Machine-learning estimates, not calculations

formula & method & remark & result \\
\hline
rhombohedral RbHoS2(10-11)/orthorhombic AlGaN2(010) [wurtzite (10-10)] & ML-estimated r2SCAN+rVV10 & - & separation work 0.7 J/m2 \\
hexagonal Mg(0001)/B2 TiTc(110) & ML-estimated r2SCAN+rVV10 & - & separation work 2.6 J/m2 \\
Pm-3m YAg(110) on P63/m Nb3Se4(10-10) & ML-estimated r2SCAN+rVV10 & - & separation work 1.96 J/m2 \\
hexagonal WC(10-11)/orthorhombic Co2Si(100) & ML-estimated r2SCAN+rVV10 & - & separation work 5.57 J/m2 \\
hexagonal InGaO3(0001)/orthorhombic CsS(011) & ML-estimated r2SCAN+rVV10 & - & separation work 0.59 J/m2 \\
F-43m AlAs(110) on Pnma LaRhO3(001) & ML-estimated r2SCAN+rVV10 & - & separation work 2.62 J/m2 \\
rhombohedral NiS(02-21)/hexagonal Zn(0001) & ML-estimated r2SCAN+rVV10 & - & separation work 1.21 J/m2 \\
film of Os(0001) on KBr(110) (rock salt structure) & ML-estimated r2SCAN+rVV10 & this method failed a lab check: a work of adhesion's change between two substrates & ideal work of separation (W_sep) 0.54 J/m2 \\
cubic Ir(100)/C15 ScNi2(100) & ML-estimated r2SCAN+rVV10 & - & separation work 4.97 J/m2 \\
film of Cu3Au(111) on Mo5Si3(101) (W5Si3 structure) & ML-estimated r2SCAN+rVV10 & this method has passed no lab check, and failed one on pairs that react & ideal work of separation (W_sep) 3.27 J/m2 \\
Pm-3m Ti3AlC(110) on Fm-3m Ir(100) & ML-estimated r2SCAN+rVV10 & - & separation work 6.18 J/m2 \\
cubic ScSe(100)/α-V2C(111) & ML-estimated r2SCAN+rVV10 & - & separation work 2.56 J/m2 \\
tetragonal Sn(101)/cubic InAs(110) & ML-estimated r2SCAN+rVV10 & this method failed a lab check: work of separation & separation work 0.78 J/m2 \\
P4/mmm NbIr(110) on Pm-3m ScAl3(110) & ML-estimated r2SCAN+rVV10 & - & separation work 4.12 J/m2 \\
bcc Mo(110)/bcc Na(110) & ML-estimated r2SCAN+rVV10 & - & separation work 1.49 J/m2 \\
Fd-3m Ge(110) on P-43m Cu3NbS4(110) & ML-estimated r2SCAN+rVV10 & - & separation work 1.05 J/m2 \\
R-3m Bi(0001) on R-3 In6WO12(0001) & ML-estimated r2SCAN+rVV10 & this method failed a lab check: work of separation & separation work 0.47 J/m2 \\
Pm-3m LaCd(110) on Pnma Ir2Si(001) & ML-estimated r2SCAN+rVV10 & - & separation work 3.64 J/m2 \\
P3121 BaZnO2(10-12) on Fm-3m PbS(100) & ML-estimated r2SCAN+rVV10 & - & separation work 1.1 J/m2 \\
R-3m AgScO2(01-12) on P42/mnm RuIn3(001) & ML-estimated r2SCAN+rVV10 & - & separation work 0.84 J/m2 \\
antiperovskite Ti3AlN(110)/monoclinic Pd7Se2(001) & ML-estimated r2SCAN+rVV10 & - & separation work 4.26 J/m2 \\
hexagonal Ta2GaC(0001)/cubic TmAu(110) & ML-estimated r2SCAN+rVV10 & - & separation work 3.47 J/m2 \\
tetragonal SrHCl(001)/orthorhombic Ba5Sb4(100) & ML-estimated r2SCAN+rVV10 & - & separation work 0.31 J/m2 \\
film of Sr(001) on Si-terminated La2SiO5(010) (X1 oxyorthosilicate structure) & ML-estimated r2SCAN+rVV10 & this method failed a lab check: a work of adhesion's change between two substrates & ideal work of separation (W_sep) 0.8 J/m2 \\
antifluorite Ir2P(110)/cubic PtP2(100) & ML-estimated r2SCAN+rVV10 & this method failed a lab check: work of separation & separation work 3.14 J/m2 \\
hexagonal Pd2Si(10-10)/hexagonal SrAgP(10-10) & ML-estimated r2SCAN+rVV10 & this method failed a lab check: work of separation & separation work 1.81 J/m2 \\
B2 HoMg(110)/AuCu3-type TmIn3(110) & ML-estimated r2SCAN+rVV10 & - & separation work 2.13 J/m2 \\
L12 Ni3Si(110)/cubic Rb2Te(110) & ML-estimated r2SCAN+rVV10 & this method failed a lab check: work of separation & separation work 1.17 J/m2 \\
tetragonal HgCdTe2(112) [zincblende (110)]/cubic SnTe(110) & ML-estimated r2SCAN+rVV10 & - & separation work 0.54 J/m2 \\
rhombohedral GeTe(11-20)/tetragonal Cu2ZnSiTe4(110) & ML-estimated r2SCAN+rVV10 & - & separation work 0.63 J/m2 \\
trigonal CaMg2Sb2(0001)/cubic HfO2(111) & ML-estimated r2SCAN+rVV10 & - & separation work 0.76 J/m2 \\
hexagonal Ni3N(0001)/cubic HfO2(111) & ML-estimated r2SCAN+rVV10 & this method failed a lab check: work of separation & separation work 1.58 J/m2 \\